# Predictions of a model fitted to DFT for known or invented materials

ML-r2SCAN gives the (0001) surface of Lu2SiI2 [R-3m] an IP of 4.52 eV. ML-r2SCAN predicts that the (011) surface plane of monoclinic LiY₂AlSe₄ [P2₁/c, monoclinic] has an IP of 4.18 eV. ML-r2SCAN+U predicts that the (11-1) surface plane of monoclinic NiMoO₄·H₂O [C2/c, monoclinic] has an IP of 7.26 eV. ML-r2SCAN predicts that the (001) surface of K2Zn3O4 [C2/c] has an IP of 3.49 eV. ML-r2SCAN predicts that the (100) surface of BaCa3S4 [I4/mmm] has an IP of 4.64 eV. ML-r2SCAN+U gives the (0001) surface plane of trigonal Mn(OH)F [P-3m1, trigonal] an IP of 5.58 eV. ML-r2SCAN predicts that the (0001) surface plane of rhombohedral Ac₆IrO₁₂ [R-3, rhombohedral] has an IP of 4.85 eV. ML-r2SCAN gives the (101) surface plane of tetragonal SrPbMgMoO₆ [I-4, tetragonal] an IP of 5.18 eV. ML-r2SCAN predicts that the (10-12) surface plane of trigonal LaCeO₂Se [P3m1, trigonal] has an IP of 2.47 eV. ML-r2SCAN gives the (0001) surface of Ba2TeCl2 [P-3m1] an IP of 5.44 eV. ML-r2SCAN gives the (1-10) surface plane of triclinic RbSc₃In₃(NO₂)F₂₀ [P-1, triclinic] an IP of 8.78 eV. ML-r2SCAN+rVV10 gives the (51-2) surface plane of monoclinic K₂ZnZrSe₃S [Cm, monoclinic] an IP of 4.85 eV. ML-r2SCAN gives the (101) surface plane of orthorhombic Sc₂InC₂F [Pnma, orthorhombic] an IP of 3.60 eV. ML-r2SCAN gives the (100) surface of Li2YGaSe4 [I-42m] an IP of 6.49 eV. ML-r2SCAN gives the (010) surface of C13H8Br2INO [P-1] an IP of 5.51 eV. ML-r2SCAN gives the (100) surface plane of monoclinic CsRbGaAlSe₄ [C2, monoclinic] an IP of 5.08 eV. ML-r2SCAN+D4 predicts that the (101) surface plane of chalcopyrite BeGeP₂ has an IP of 5.17 eV. ML-r2SCAN+rVV10 gives the (110) surface plane of tetragonal AgMgBTe₃ [I-42d, tetragonal] an IP of 5.40 eV. ML-r2SCAN predicts that the (100) surface of BaTb2S4 [Pnma] (remark: 4f levels left out) has an IP of 4.62 eV. ML-r2SCAN+rVV10 gives the (110) surface plane of tetragonal GaZrNbO₆ [P4₂nm, tetragonal] an IP of 7.68 eV. ML-r2SCAN predicts that the (100) surface plane of orthorhombic K₂ZnSn [Cmcm, orthorhombic] has an IP of 1.75 eV. ML-r2SCAN predicts that the (110) surface plane of monoclinic Co₁₂Si₁₉Sn₃Te₈S₂₄ [C2/c, monoclinic] has an IP of 5.00 eV. ML-r2SCAN+rVV10 gives the (010) surface plane of monoclinic Mn₂MoO₆ [C2/m, monoclinic] an IP of 6.05 eV. ML-r2SCAN+rVV10 gives the (100) surface plane of tetragonal Li₂GaAlS₄ [I-4, tetragonal] an IP of 6.44 eV.